Estimates from a network trained on simulations (not first-principles results).

Formula & Functional & Unrelaxed work of separation [J/m²] \\
\hline
Nb$_{2}$CS$_{2}$ contact to monolayer WSSe (S side down) & ML-r²SCAN+rVV10 & 0.34 \\